A fitted model's guesses for possibly hypothetical materials

ML-r2SCAN with HSE06 band edges predicts that a Nb<sub>2</sub>Se<sub>3</sub> contact on AlGaAs<sub>2</sub>(001) (remark: this method failed a lab check) has an electron barrier of 1.12 eV.

ML-r2SCAN with HSE06 band edges predicts that a La<sub>3</sub>In contact on 4H-SiC(000-1) (remark: this method failed a lab check) has an electron barrier of 2.13 eV.

ML-r2SCAN with HSE06 band edges gives a RhGa contact on GaN(10-10) (remark: this method failed a lab check) an electron barrier of 1.16 eV.

ML-r2SCAN with HSE06 band edges gives NbIr3 on GaSb(110) (remark: this method failed a lab check) an electron barrier of 0.35 eV.

ML-r2SCAN with HSE06 band edges gives Y2In on ZnO(10-10) (remark: this method failed a lab check) an electron barrier of -0.19 eV.

ML-r2SCAN with HSE06 band edges predicts that a Gd<sub>3</sub>Si<sub>5</sub> contact on 4H-SiC(0001) (remark: this method failed a lab check; 4f levels left out) has an electron barrier of 1.04 eV.

ML-r2SCAN with HSE06 band edges predicts that an YNi contact on CdTe(001) (remark: this method failed a lab check) has an electron barrier of 0.08 eV.

ML-r2SCAN with HSE06 band edges predicts that a ZrSi<sub>2</sub> contact on Ge(110) (remark: this method failed a lab check) has an electron barrier of 0.53 eV.

ML-r2SCAN with HSE06 band edges predicts that La on ZnO(10-10) (remark: this method failed a lab check) has an electron barrier of -0.21 eV.

ML-r2SCAN with HSE06 band edges gives a Hf<sub>5</sub>Si<sub>3</sub> contact on 3C-SiC(001) (remark: this method failed a lab check) an electron barrier of 0.42 eV.

ML-r2SCAN with HSE06 band edges gives ZrNi2Ga on AlGaSb2(001) (remark: this method failed a lab check) an electron barrier of 0.37 eV.

ML-r2SCAN with HSE06 band edges predicts that a TiAl<sub>2</sub> contact on N-terminated diamond(110) (remark: this method failed a lab check) has an electron barrier of 2.63 eV.

ML-r2SCAN with HSE06 band edges gives CuGa2 on ZnSe(110) (remark: this method failed a lab check) an electron barrier of 0.88 eV.

ML-r2SCAN with HSE06 band edges gives a Mo<sub>2</sub>N contact on Si(110) (remark: this method failed a lab check) an electron barrier of 0.52 eV.

ML-r2SCAN with HSE06 band edges predicts that a Ni<sub>3</sub>Sn<sub>4</sub> contact on AlGaSb<sub>2</sub>(001) (remark: this method failed a lab check) has an electron barrier of 0.49 eV.

ML-r2SCAN with HSE06 band edges gives a Be<sub>5</sub>Au contact on diamond(001) (remark: this method failed a lab check) an electron barrier of 4.46 eV.